crystal & space group & theory & εs \\
\hline
LaTa3V4P2O24 & I-4, no. 82 & ML-r²SCAN & 20 \\
NaDyF4 & Pmm2 & ML-r²SCAN & 9 \\
Ag2MgSnS4 & P-42m, no. 111 & ML-r²SCAN & 8 \\
C7H7BrN2O & P-1 & ML-r²SCAN & 4.3 \\
B2O2S & C2, no. 5 & ML-r²SCAN & 4.2 \\
NaTl(BH4)2 & R-3m, no. 166 & ML-r²SCAN & 10 \\
CoAlB2O6 & C2/c, no. 15 & ML-r2SCAN+U and HSE06 & 9 \\
CaH4P2O6 & P-1, no. 2 & ML-r2SCAN and r2SCAN+rVV10 & 5.3 \\
Cu2AlInS4 & I-4, no. 82 & ML-r²SCAN & 9 \\
AlCTe3 & P-31m, no. 162 & ML-r2SCAN+rVV10 & 16 \\
CaB2O4 & Fd-3m & ML-r²SCAN & 9 \\
BaCu2SnSe4 & Ama2, no. 40 & ML-r2SCAN and r2SCAN+rVV10 & 12 \\